Estimated by a model fitted to DFT

According to ML-r2SCAN+rVV10, Sb(0001) on top of orthorhombic perovskite-structured CaSnO3(001) (remark: this method failed a lab check: a work of adhesion's change between two substrates) has an ideal work of separation of 0.44 J/m2. According to ML-r2SCAN+rVV10, a P21/c MoO2(100)/R-3 CaPdF6(01-12) stack (remark: this method failed a lab check: work of separation) has an ideal work of separation of 2.57 J/m2. According to ML-r2SCAN+rVV10, P3121 Te(10-10) on Imma Zn2SnO4(010) [spinel (110)] has an ideal work of separation of 0.73 J/m2. According to ML-r2SCAN+rVV10, Pm-3n Cr3Si(110) on P63/mmc Pt2B(0001) has an ideal work of separation of 4.53 J/m2. According to ML-r2SCAN+rVV10, a P4/mmm NbIr(110)/P63/mcm Ti5Si3(10-11) stack has an ideal work of separation of 4.74 J/m2. According to ML-r2SCAN+rVV10, a P-3m1 SrMg2N2(0001)/R-3m B6O(0001) stack has an ideal work of separation of 1.09 J/m2. According to ML-r2SCAN+rVV10, a Pm-3m TmMg(100)/Fm-3m TbAs(100) stack has an ideal work of separation of 2.15 J/m2. At the ML-r2SCAN+rVV10 level, a P63/mmc Tm(0001)/P63/mmc MoTe2(0001) stack (remark: this method failed a lab check: work of separation) shows an ideal work of separation of 1.94 J/m2. According to ML-r2SCAN+rVV10, C2/c Cu6Sn5(001) on Pm-3m SrTiO3(100) (remark: this method failed a lab check: work of separation) has an ideal work of separation of 0.87 J/m2. At the ML-r2SCAN+rVV10 level, a Pm-3m ScRh3(100)/Pm-3m PrHg(110) stack shows an ideal work of separation of 3.69 J/m2. At the ML-r2SCAN+rVV10 level, a P213 CoSi(100)/Cmcm AgCuS(010) stack (remark: this method failed a lab check: work of separation) shows an ideal work of separation of 1.68 J/m2. According to ML-r2SCAN+rVV10, a P63/mmc La(0001)/Fm-3m Rb2O(100) stack (remark: this method failed a lab check: work of separation) has an ideal work of separation of 0.32 J/m2. According to ML-r2SCAN+rVV10, I4/mmm Pt2Si(101) on I41/amd CaCrO4(101) (remark: this method failed a lab check: work of separation) has an ideal work of separation of 0.64 J/m2. According to ML-r2SCAN+rVV10, a Fm-3m VH2(111)/P-3m1 CaCd2P2(0001) stack (remark: this method failed a lab check: work of separation) has an ideal work of separation of 0.72 J/m2. At the ML-r2SCAN+rVV10 level, a P42/mnm RuO2(100)/I4/mmm MoSi2(001) stack shows an ideal work of separation of 3.02 J/m2. At the ML-r2SCAN+rVV10 level, a Pbcn V2C(110)/Pm-3m Cu3Au(100) stack shows an ideal work of separation of 3.95 J/m2.